Crystal & Functional & Remark & Electron barrier [eV] \\
\hline
CoIn$_{3}$/zinc telluride (001) metal-semiconductor junction & ML-r2SCAN with HSE06 band edges & this method failed a lab check & 1.13 \\
Pd$_{5}$B$_{2}$/cadmium telluride (001) metal-semiconductor junction & ML-r2SCAN with HSE06 band edges & this method failed a lab check & 0.46 \\
ErAu on Si(111), with segregated Hf & ML-r2SCAN with HSE06 band edges & this method failed a lab check; 4f levels left out & 0.28 \\
vanadium phosphide/AlGaAs$_{2}$(001) metal-semiconductor junction & ML-r2SCAN with HSE06 band edges & this method failed a lab check & 1.01 \\
PtGe on In2AsP(110) & ML-r2SCAN with HSE06 band edges & this method failed a lab check & -0.01 \\
Au$_{2}$Pb/indium arsenide (001) metal-semiconductor junction & ML-r2SCAN with HSE06 band edges & this method failed a lab check & -0.31 \\
VN on SiGe(001) & ML-r2SCAN with HSE06 band edges & this method failed a lab check & 0.89 \\
Mg$_{2}$Au/gallium antimonide (001) metal-semiconductor junction & ML-r2SCAN with HSE06 band edges & this method failed a lab check & 0.27 \\
PtSn$_{4}$/aluminum antimonide (001) metal-semiconductor junction & ML-r2SCAN with HSE06 band edges & this method failed a lab check & 0.94 \\
Pd$_{2}$As/3C-SiC(110) metal-semiconductor junction & ML-r2SCAN with HSE06 band edges & this method failed a lab check & 0.62 \\
W on β-Ga2O3(100) & ML-r2SCAN with HSE06 band edges & this method failed a lab check & 0.34 \\
MgPd/aluminum arsenide (001) metal-semiconductor junction & ML-r2SCAN with HSE06 band edges & this method failed a lab check & 0.85 \\
tantalum diboride/zinc oxide (0001) metal-semiconductor junction & ML-r2SCAN with HSE06 band edges & this method failed a lab check & -0.47 \\
Ta$_{2}$Se/silicon(110) metal-semiconductor junction & ML-r2SCAN with HSE06 band edges & this method failed a lab check & 0.39 \\
Y$_{2}$Au/O-terminated diamond(001) metal-semiconductor junction & ML-r2SCAN with HSE06 band edges & this method failed a lab check & 3.97 \\
La$_{3}$Sn$_{7}$/aluminum nitride (0001) metal-semiconductor junction & ML-r2SCAN with HSE06 band edges & this method failed a lab check & 2.31 \\